Rough figures, taken from calculations and perturbed at random

According to approximate HSE06, the Al_Si-V_O pair in sinoite (Si2N2O) has a binding energy (positive if they attract) (Al_Si(-1) + v_O(0) → Al_Si–v_O(-1)) of 0.4 eV.
According to approximate HSE06, a nearest-neighbor pair of Sb on the Si site and a Ga_Si substitution in diamond cubic Si [Fd-3m] has a neutral binding energy of 1.34 eV.
At the approximate HSE06 level, a C atom occupying an O site paired with N in place of one O atom in sapphire (Al2O3) shows a thermodynamic charge transition level (+2/+1) from the valence band of 3.05 eV.
According to approximate HSE06, a single Si atom replacing In paired with the Be-on-Ga substitution at nearest-neighbour distance in CuAu-I ordered InGaAs2 (an ordered alloy) has a charge-neutral pair binding energy of 1.11 eV.
At the approximate HSE06 level, a nearest-neighbor pair of a H interstitial and C substituting for O in HfZrO4 [Pc] (an ordered alloy) shows a binding energy (attraction positive) for C_O(-2) + H_i(+1) → C_O–H_i(-1) of 1.37 eV.
According to approximate HSE06, carbon replacing a silicon atom paired with an extra, interstitial hydrogen atom in 3C-SiC [F-43m] has a binding energy with pair and constituents neutral of 2.36 eV.
According to approximate HSE06, a Ca_Al substitution next to a vacancy on the N site in wurtzite AlN (remark: at or just beyond a band edge in HSE06) has a distance of the -2/-3 level below the conduction band of -0.72 eV.
At the approximate HSE06 level, a complex of a silicon atom occupying a zirconium site and a vacancy on the zirconium site in monoclinic ZrO2 (remark: the host may rearrange around Si_Zr–v_Zr(0); the host may rearrange around v_Zr(0); v_Zr can rearrange into a lower defect) shows an energy released by the reaction Si_Zr(0) + v_Zr(0) → Si_Zr–v_Zr(0) of 0.58 eV.